K3PbCo2F9 (No. 164) | ML-r2SCAN+U | spacing of the two lowest conduction bands in the spin channel of the CBM 0.04 eV
hexagonal perovskite rubidium nickel chloride | ML-r2SCAN+U+rVV10 | spacing of the two lowest conduction bands in the spin channel of the CBM 0.00 eV
europium disilicate (No. 62) | ML-r²SCAN | spacing of the two lowest conduction bands in the spin channel of the CBM 0.00 eV
Mn5SiO12 (No. 65) | ML-r²SCAN | spacing of the two lowest conduction bands in the spin channel of the CBM 0.30 eV